Machine-learning estimates, not calculations

B4 zinc(II) oxide, defect pair of a Mg atom occupying a Zn lattice site and a Se atom occupying an O lattice site (Mg_Zn–Se_O) by ML-HSE06 => association energy (Fermi level at the conduction band minimum, energy cost of separating the pair) -0.21 eV
hexagonal lanthana (P-3m1, no. 164), defect pair of a Li atom occupying a La lattice site and a Re atom occupying a La lattice site (Li_La–Re_La) by ML-estimated HSE06 (remark: shallow levels aren't counted) => trap level Et − Ev (2+/+) 1.94 eV
4H-silicon carbide, defect pair of a C-on-Si antisite and a Pt atom occupying a C lattice site (C_Si–Pt_C) by ML-predicted HSE06 => association energy (C_Si^{0} + Pt_C^{2+} ⇌ (C_Si–Pt_C)^{2+}, energy cost of separating the pair) 2.37 eV
2H-tungsten diselenide (P63/mmc, no. 194), defect pair of a Ga atom occupying a W lattice site and an O atom occupying a Se lattice site (Ga_W–O_Se) by estimated HSE06 => association energy (Fermi level at the valence band maximum, energy cost of separating the pair) 0.25 eV
zinc-blende ZnS, defect pair of a F interstitial and a K interstitial (F_i–K_i) by surrogate HSE06 => association energy (F_i^{0} + K_i^{+} ⇌ (F_i–K_i)^{+}, energy cost of separating the pair) 0.39 eV
Ir (iridium) (Fm-3m, no. 225), vacancy-assisted diffusion of substitutional Zn on Ir sites, fcc by estimated r²SCAN => migration barrier 2.37 eV
CdTe (cadmium telluride) (F-43m, no. 216), diffusion of interstitial P, zinc-blende, q = -1 by ML-estimated r²SCAN => migration barrier 0.72 eV
diamond cubic Si (Fd-3m), interstitial F next to interstitial K by ML-estimated HSE06 => association energy (F_i^{+} + K_i^{+} ⇌ (F_i–K_i)^{2+}, energy cost of separating the pair) -0.08 eV
2H-aluminum nitride, defect pair of an As atom occupying an Al lattice site and an Al vacancy (As_Al–V_Al) by ML-predicted HSE06 (remark: shallow levels aren't counted) => trap level Et − Ev (−/3−) 4.64 eV
monoclinic gallium(III) oxide, defect pair of a Ge atom occupying a Ga lattice site and a Ga interstitial (Ge_Ga–Ga_i) by ML-estimated HSE06 (remark: shallow levels aren't counted) => trap level Et − Ev (4+/2+) 3.11 eV
cubic gallium(III) phosphide, defect pair of a Cl atom occupying a P lattice site and an O atom occupying a P lattice site (Cl_P–O_P) by ML-estimated HSE06 => association energy (Cl_P^{2+} + O_P^{+} ⇌ (Cl_P–O_P)^{3+}, energy cost of separating the pair) -0.39 eV
Ge (germanium) (Fd-3m, no. 227), diffusion of interstitial C, diamond-cubic, q = -1 by ML-predicted r²SCAN => migration barrier 0.42 eV
beta-silicon nitride, defect pair of a C atom occupying a Si lattice site and a Be interstitial (C_Si–Be_i) by estimated HSE06 (remark: shallow levels aren't counted) => trap level Et − Ev (2−/3−) 5.15 eV
CuAu-I ordered In0.5Ga0.5As (P-4m2, no. 115), defect pair of a Na atom occupying an In lattice site and a Sr atom occupying an In lattice site (Na_In–Sr_In), an ordered alloy by ML-HSE06 => association energy (Fermi level at the valence band maximum, energy cost of separating the pair) 0.29 eV
antiferrodistortive STO, defect pair of a Mg atom occupying a Sr lattice site and a W atom occupying a Sr lattice site (Mg_Sr–W_Sr) by ML-predicted HSE06 (remark: shallow levels aren't counted) => trap level Et − Ev (3+/2+) 2.24 eV
monoclinic hafnia (P21/c, no. 14), defect pair of a Na atom occupying a Hf lattice site and a Ti atom occupying a Hf lattice site (Na_Hf–Ti_Hf) by ML-estimated HSE06 => association energy (Fermi level at the conduction band minimum, energy cost of separating the pair) -0.86 eV
NiSi2 (nickel disilicide) (Fm-3m, no. 225), vacancy-assisted diffusion of substitutional Hf on Si sites, fluorite-type by ML-r²SCAN => migration barrier 1.89 eV
CaF2 (calcium fluoride) (Fm-3m, no. 225), defect pair of a Ca vacancy and a N interstitial (V_Ca–N_i) by surrogate HSE06 => association energy (V_Ca^{2-} + N_i^{+} ⇌ (V_Ca–N_i)^{-}, energy cost of separating the pair) 2.25 eV
monoclinic zirconium dioxide, defect pair of a Na atom occupying a Zr lattice site and a Cu interstitial (Na_Zr–Cu_i) by estimated HSE06 => association energy (neutral pair from neutral constituents, energy cost of separating the pair) 6.94 eV
zinc-blende indium(III) phosphide, defect pair of an Al atom occupying an In lattice site and a B atom occupying an In lattice site (Al_In–B_In) by surrogate HSE06 => association energy (Al_In^{0} + B_In^{0} ⇌ (Al_In–B_In)^{0}, energy cost of separating the pair) -0.11 eV
wurtzite GaN (P63mc), Hf on Ga's site next to a vacancy of N by ML-estimated HSE06 => association energy (Hf_Ga^{+} + V_N^{-} ⇌ (Hf_Ga–V_N)^{0}, energy cost of separating the pair) 1.16 eV
low quartz (silicon dioxide), defect pair of a Na interstitial and a Na interstitial (Na_i–Na_i) by ML-estimated HSE06 => association energy (Fermi level at the valence band maximum, energy cost of separating the pair) -1.08 eV
theta-aluminum oxide (C2/m, no. 12), defect pair of a Ta atom occupying an Al lattice site and a Cl interstitial (Ta_Al–Cl_i) by surrogate HSE06 => association energy (Ta_Al^{+} + Cl_i^{-} ⇌ (Ta_Al–Cl_i)^{0}, energy cost of separating the pair) 1.56 eV
AlAs (aluminum arsenide) (F-43m, no. 216), diffusion of interstitial Mo, zinc-blende, q = +1 by ML-estimated r²SCAN => migration barrier 1.5 eV